Estimates, from a fitted model

ML-estimated linear coefficient of thermal expansion [×10⁻⁶ K⁻¹]
BI7Sr2: 30.5
Ca2P2Se7: 14.9
K0.8Tl0.2F: 32.6
sodium lithium cobalt oxide (Na0.92Li0.08CoO2) (P4/nmm): 11.5
Zr0.79Dy0.21Sn3 intermetallic: 14.4
K0.1Na0.9F: 33.2
Sc2CoSi: 10.9
Li0.08Zr0.92H2: 10.2
cerium lanthanum oxide (Ce0.54La0.46O1.915): 11.0
Na0.98Li0.02In intermetallic: 36.0
Sr0.98Ba0.02Al2Si2O8: 6.1
nickel magnesium oxide (Ni0.1Mg0.9O): 11.6
K4S4Sn: 28.0
Ge2B2O7: 8.0
Ti3Si0.9Ge0.1C2: 9.0
rhenium vanadium boride (Re4.2V0.8B3): 6.2
Fe0.5Rh1.5 intermetallic: 9.6
Si0.95Pt0.05Cl4: 30.0
Lu2B8O15: 6.2
zirconium gallium oxide (Zr0.83Ga0.17O2) (P42/nmc): 8.8
magnesium chromium lanthanum oxide (Mg0.04Cr0.96LaO3) (Pnma): 9.0
TmAl13 intermetallic: 17.6
BrCaCl: 23.2
CCl2La2: 15.3
BiO6RhTe: 6.3
O5TeZr: 4.8
cesium nitride (Cs3N): 35.6
CeRhGa5 intermetallic: 14.0
titanium carbide (Ti3C): 7.8
Zr0.794Al1.0512Si0.1168W0.038 (P4/mmm): 10.7
ILiO2: 28.5
Nb0.92P0.92Sb0.08: 7.3